ML-HSE06, on the structure from r2SCAN predicts that Ni4Zn2Cs3B3O9F6 (Cc) has an electronic permittivity in HSE06 of 2.7.

ML-r2SCAN gives Ga3Ba3N5 (P-1) a static permittivity of 22.

ML-r2SCAN+rVV10 predicts that CsPHO3 (Cm) has a mean electron mass of 0.6 m_e.

ML-r2SCAN predicts that the interface between W3V and amorphous HfSiO4 (remark: a learned potential made the glass) has a unrelaxed work of separation of 1.9 J/m².

ML-HSE06 gives NpCeBa2O6 (Fm-3m) an electronic permittivity of 4.2.

ML-r2SCAN predicts that Ti3AlC2 on AlP(001) has an interface energy of -0.4 J/m².

ML-r2SCAN+rVV10 with HSE06 band edges predicts that monolayer WSe2 on ZrSiTe (remark: this method failed a lab check) has an electron barrier of 1.4 eV.

ML-r2SCAN+U predicts that PbSr3O4 (Pm-3m) (remark: without LO-TO splitting) has a top optical phonon of 285 cm-1.

ML-r2SCAN predicts that ScRh3 on InP(110) has an interface energy of -0.5 J/m².

ML-r2SCAN predicts that an isolated Sn impurity in Ir (Fm-3m) has a heat of solution from its element of 0.6 eV.

ML-r2SCAN gives amorphous 48Al2O3–14.6La2O3–27.6MgO–9.8SiO2 (mol%) (remark: a learned potential made the glass) an estimated gap with tail states of 4.1 eV.

ML-r2SCAN gives amorphous Fe76Si14B10 alloy (remark: a learned potential made the glass) a formation energy of 0.0 eV/atom.